Estimates for ideal, clean interfaces

Task: estimate the surrogate r²SCAN+rVV10 result for MgPd(110)/La3TaO7(001) (remark: this method failed a lab check: work of separation).
Answer: work of separation per unit area 1.05 J/m²

Task: estimate the surrogate r²SCAN+rVV10 result for BaAg2(011)/YZn(100).
Answer: work of separation per unit area 1.56 J/m²

Q: What does surrogate r²SCAN+rVV10 give for WSi2(001)/Ca3BiN(100) (remark: this method failed a lab check: work of separation)?
A: The work of separation per unit area is 1.88 J/m².

Task: estimate the surrogate r²SCAN+rVV10 result for Cmcm NbB(111) on Fm-3m BaO(100) (remark: this method failed a lab check: work of separation).
Answer: work of separation per unit area 1.28 J/m²

Task: estimate the surrogate r²SCAN+rVV10 result for MnGa(001)/GaSb(100) (remark: this method failed a lab check: work of separation).
Answer: work of separation per unit area 2.24 J/m²

Task: estimate the surrogate r²SCAN+rVV10 result for B-ended ScB2(0001) with a Cd(0001) overlayer (remark: this method has passed no lab check, and failed one on pairs that react).
Answer: interface separation energy 2.15 J/m²

Q: What does surrogate r²SCAN+rVV10 give for Au(111)/K3AuO(110) (remark: this method failed a lab check: work of separation)?
A: The work of separation per unit area is 0.6 J/m².

Task: estimate the surrogate r²SCAN+rVV10 result for Ta2N(0001)/NbSb2(001).
Answer: work of separation per unit area 4.2 J/m²

Q: What does surrogate r²SCAN+rVV10 give for CuAl2(110)/TaIr3(111)?
A: The work of separation per unit area is 4.57 J/m².

Task: estimate the surrogate r²SCAN+rVV10 result for CuSe2(101)/LiCoO2(10-14) (remark: this method failed a lab check: work of separation).
Answer: work of separation per unit area 1.03 J/m²

Q: What does surrogate r²SCAN+rVV10 give for LaCu2(10-11)/NdTe(100)?
A: The work of separation per unit area is 1.31 J/m².

Task: estimate the surrogate r²SCAN+rVV10 result for TiAl-ended Ti3AlN(111) with a Sr(111) overlayer (remark: this method has passed no lab check, and failed one on pairs that react).
Answer: interface separation energy 1.71 J/m²

Q: What does surrogate r²SCAN+rVV10 give for Cu(110)/Po(100)?
A: The work of separation per unit area is 1.58 J/m².

Q: What does surrogate r²SCAN+rVV10 give for TiO2-ended SrTiO3(001) with a RuAl(110) overlayer (remark: this method failed a lab check: a work of adhesion's change between two substrates)?
A: The interface separation energy is 1.69 J/m².

Task: estimate the surrogate r²SCAN+rVV10 result for PtTe2(0001)/BAs(111)A (remark: this method failed a lab check: work of separation).
Answer: work of separation per unit area 0.45 J/m²

Q: What does surrogate r²SCAN+rVV10 give for HfSi(111) with a Pb(001) overlayer (remark: this method has passed no lab check, and failed one on pairs that react)?
A: The interface separation energy is 1.36 J/m².